the a-HfO2–crystalline PdRe interface was studied in ML-r²SCAN (remark: a learned potential made the glass; this method failed a lab check), where its effective metal work function equals 4.6 eV.
Within ML-r²SCAN, the a-HfSiO4–Ta3Pb interface (remark: a learned potential made the glass; this method failed a lab check) is found to have an effective metal work function of 4.4 eV.
the a-SiO2–Ru3Hf interface was studied in ML-r²SCAN (remark: a learned potential made the glass; this method failed a lab check), where its effective metal work function equals 4.2 eV.
Within ML-r²SCAN, the a-SiO2–Co3In interface (remark: a learned potential made the glass; this method failed a lab check) is found to have an effective metal work function of 4.1 eV.
Within ML-r²SCAN, RhCa on amorphous Al2O3 (remark: a learned potential made the glass; this method failed a lab check) is found to have an effective metal work function of 3.3 eV.
Within ML-r²SCAN, the a-SiO2–crystalline IrZn interface (remark: a learned potential made the glass; this method failed a lab check) is found to have an effective metal work function of 4.6 eV.
Within ML-r²SCAN, the a-HfO2–largely disordered Co3Pb interface, interfacial oxygen 2 nm⁻² (remark: a learned potential made the glass; this method failed a lab check) is found to have an effective metal work function of 4.6 eV.
Within ML-r²SCAN, the a-SiO2–NbPt interface (remark: a learned potential made the glass; this method failed a lab check) is found to have an effective metal work function of 4.3 eV.
the a-SiO2–largely disordered HfNi interface was studied in ML-r²SCAN (remark: a learned potential made the glass; this method failed a lab check), where its effective metal work function equals 3.6 eV.
Within ML-r²SCAN, the a-HfO2–Ti3La interface (remark: a learned potential made the glass; this method failed a lab check) is found to have an effective metal work function of 3.3 eV.
Within ML-r²SCAN, the a-ZrO2–PbTi interface (remark: a learned potential made the glass; this method failed a lab check) is found to have an effective metal work function of 3.9 eV.
the a-ZrO2–largely disordered Ni3Hf interface, interfacial oxygen 2 nm⁻² was studied in ML-r²SCAN (remark: a learned potential made the glass; this method failed a lab check), where its effective metal work function equals 3.8 eV.